MnAg2Si2 (P4/nmm) was studied in ML-r²SCAN, where its solar absorptance αs (opaque) equals 39.3 %.
BaAgCuSe2 (Cmme) was studied in ML-r2SCAN+rVV10, where its c-axis hole effective mass equals 0.82 m₀.
Li2Sb2AuS3 (C222_1) (at 300 K) was studied in ML-r²SCAN, where its lattice thermal conductivity equals 1.08 W/(m K).
Within ML-r²SCAN, MnGe (manganese monogermanide) (P6/mmm) is found to have a tensile modulus of 200 GPa.
Within ML-r2SCAN+rVV10, Pnma BaCu2Se2(001) on F-43m InP(110) is found to have an interface dipole potential of 0.10 eV.
Within ML-r²SCAN, RbAl(SeO4)2 (P-3) is found to have a net magnetic moment μ of 0.000 μ_B/atom.
La12TaZn4Co11 (Cmmm) was studied in ML-r²SCAN, where its Im ε_inter at ħω = 2 eV equals 24.5.
BaSrMg2O2S2 (P3m1) was studied in ML-r²SCAN, where its hole density-of-states effective mass equals 3.24 m₀.